These calculated values have been blurred a little, so none is exact.

The short answer is that the approximate HSE06 trap level Et − Ev (2-/-) for the (C_O–F_O) defect complex in ZrHfO4 (Pc, ordered arrangement of the alloy atoms) is 5.47 eV.
The approximate r²SCAN (Ansatz, on a learned potential's structure, grain ang: 16, mesh ang: 50, relaxed ang: 10) result for the segregation energy per defect of a (10-12) grain boundary in Ru with a vacancy at the expanded site is -0.3 eV.
Entry for the (As_Si–P_Si) defect complex in alpha-quartz SiO2 (remark: the host may rearrange around As_Si–P_Si(-2)): approximate HSE06 pair binding energy (Fermi level at the conduction band minimum, energy released on pairing) = 0.77 eV.
Note that the approximate r²SCAN+rVV10 with HSE06 band edges conduction-band offset (HfO2 minus Te) for Pca21 HfO2(110) on P3121 Te(10-10) is 2.88 eV.
The short answer is that the approximate HSE06 segregation energy from bulk GaAs for a substitutional Bi impurity (As or P site) at the In0.5Ga0.5P/GaAs(001) interface (impurity sheet density 1.56×10¹⁴ cm⁻²) is -0.01 eV.
Here the trap level Et − Ev (0/+) for the (Al_Sc–Al_Sc) defect complex in C-type Sc2O3 is given by approximate PBE0 as 1.63 eV.
We consider Cl on C's site next to Ti on Si's site in 4H-SiC (P63mc), for which the approximate HSE06 trap depth Ec − Et (-/0) is about 0.30 eV.
Approximate HSE06 predicts the metastable trap depth Ec − Et (+/2+) for C on O's site next to Sn on Ga's site in beta-Ga2O3 (C2/m) to be 2.8 eV.
Approximate r²SCAN predicts the metastable trap level Et − Ev (4-/3-) for the point defect V_Hf in HfO2 (Pca21) (remark: v_Hf(-4) may not be converged; v_Hf can rearrange into a lower defect) to be about 1.01 eV.
When the (N_O–V_O) defect complex in θ-Al2O3 (C2/m) is treated with approximate HSE06, the pair binding energy (N_O (q = -1) + V_O (q = 0) -> (N_O-V_O) (q = -1), energy released on pairing) is about 0.0 eV.
For F on O's site next to a vacancy of Si in HfSiO4 (I41/amd) (remark: the host may rearrange around F_O–v_Si(+2); a lower state of F_O–v_Si(+2) may be missing; F_O–v_Si(+1) can rearrange into a lower defect; the host may rearrange around F_O–v_Si(+1); F_O–v_Si can rearrange into a lower defect), the trap level Et − Ev (+/2+) at the approximate r²SCAN level of theory is 0.4 eV.
